Surrogate-model predictions

Q: What does ML-estimated r2SCAN+rVV10 give for LaPd₃(100) (Pm-3m)/MgS(100) (Fm-3m) (remark: this method failed a lab check: work of separation)?
A: The work of separation (WoS) is 1.16 J/m^2.

Task: estimate the ML-estimated r2SCAN+rVV10 result for Ti₂O(01-11) (P-3m1)/Sn₂S₃(001) (Pnma) (remark: this method failed a lab check: work of separation).
Answer: work of separation (WoS) 2.41 J/m^2

Task: estimate the ML-estimated r2SCAN+rVV10 result for Zn(0001) (P6₃/mmc)/PtSn₂(111) (Fm-3m).
Answer: work of separation (WoS) 1.1 J/m^2

Q: What does ML-estimated r2SCAN+rVV10 give for YSi₂(001) (I4₁/amd)/Pt(111) (Fm-3m)?
A: The work of separation (WoS) is 4.41 J/m^2.

Task: estimate the ML-estimated r2SCAN+rVV10 result for CoGe(100) (C2/m)/Hf(10-11) (P6₃/mmc).
Answer: work of separation (WoS) 4.7 J/m^2

Q: What does ML-estimated r2SCAN+rVV10 give for BaZrO₃(110) (Pm-3m)/AlInAs₂(100) (P-4m2) [zincblende (110)]?
A: The work of separation (WoS) is 1.72 J/m^2.

Task: estimate the ML-estimated r2SCAN+rVV10 result for R-3c Al2O3(0001) on R-3m BaGeF6(11-20).
Answer: work of separation (WoS) 0.81 J/m^2

Task: estimate the ML-estimated r2SCAN+rVV10 result for P-3m1 Ti2O(0001) on C2/c ZrMo2O8(20-1) (remark: this method failed a lab check: work of separation).
Answer: work of separation (WoS) 5.04 J/m^2

Q: What does ML-estimated r2SCAN+rVV10 give for La₃TaO₇(110) (Cmcm)/RbErO₂(10-14) (R-3m)?
A: The work of separation (WoS) is 1.31 J/m^2.

Task: estimate the ML-estimated r2SCAN+rVV10 result for NaCl(110) (Fm-3m)/RuAs₂(010) (Pnnm).
Answer: work of separation (WoS) 0.52 J/m^2

Task: estimate the ML-estimated r2SCAN+rVV10 result for AgScO₂(01-12) (R-3m)/SnSe₂(0001) (P-3m1).
Answer: work of separation (WoS) 0.46 J/m^2

Q: What does ML-estimated r2SCAN+rVV10 give for LiZn(110) (Fd-3m)/Gd₃NbO₇(100) (Cmcm) (remark: this method failed a lab check: work of separation)?
A: The work of separation (WoS) is 1.54 J/m^2.

Q: What does ML-estimated r2SCAN+rVV10 give for TiSi₂(001) (Cmcm)/YSi₂(001) (I4₁/amd)?
A: The work of separation (WoS) is 2.09 J/m^2.

Task: estimate the ML-estimated r2SCAN+rVV10 result for SrHCl(001) (P4/nmm)/BaMoO₄(001) (I4₁/a).
Answer: work of separation (WoS) 0.65 J/m^2

Q: What does ML-estimated r2SCAN+rVV10 give for V₂AlC(0001) (P6₃/mmc)/Pb(111) (Fm-3m)?
A: The work of separation (WoS) is 2.75 J/m^2.

Q: What does ML-estimated r2SCAN+rVV10 give for Li₃NbO₄(100) (I-43m)/Mg₃NF₃(100) (Pm-3m)?
A: The work of separation (WoS) is 1.82 J/m^2.

Q: What does ML-estimated r2SCAN+rVV10 give for NbPd₃(001) (I4/mmm)/CoSi₂(111) (Fm-3m)?
A: The work of separation (WoS) is 3.84 J/m^2.

Task: estimate the ML-estimated r2SCAN+rVV10 result for SiO₂(100) (I-42d)/SrZrN₂(10-14) (R-3m).
Answer: work of separation (WoS) 1.79 J/m^2

Q: What does ML-estimated r2SCAN+rVV10 give for Si₂N₂O(100) (Cmc2₁)/GeO₂(10-10) (P3₁21)?
A: The work of separation (WoS) is 4.51 J/m^2.

Q: What does ML-estimated r2SCAN+rVV10 give for Ti₅Si₃(10-10) (P6₃/mcm)/NiB(010) (Cmcm)?
A: The work of separation (WoS) is 4.04 J/m^2.

Q: What does ML-estimated r2SCAN+rVV10 give for C2/m Ni3Sn4(100) on C2/c Cu6Sn5(110)?
A: The work of separation (WoS) is 2.47 J/m^2.

Q: What does ML-estimated r2SCAN+rVV10 give for I4/mcm Ta2B(101) on Fm-3m Ca(110)?
A: The work of separation (WoS) is 2.2 J/m^2.

Q: What does ML-estimated r2SCAN+rVV10 give for DyH₂(111) (Fm-3m)/Co(111) (Fm-3m)?
A: The work of separation (WoS) is 2.48 J/m^2.

Task: estimate the ML-estimated r2SCAN+rVV10 result for Mo₂N(100) (I4₁/amd)/OsAl₂(101) (I4/mmm) (remark: this method failed a lab check: work of separation).
Answer: work of separation (WoS) 3.14 J/m^2